Formula & Symmetry & System & Theory & Scalar surface stress ½ Tr f (positive if tensile) [N/m] \\
\hline
Ba₃ScO₅ & I4/mcm, #140 & (101) surface plane & ML-r2SCAN & -0.04 \\
Cd₂BeSi₂O₇ & P4̄2₁m, #113 & (100) surface plane & ML-r2SCAN & -0.17 \\
Ti₇V₆N₁₃ & R3̄, #148 & (101̄1) surface plane & ML-r2SCAN & 0.53 \\
ZnGaAsS & R3m & (10-11) surface & ML-r2SCAN & 0.40 \\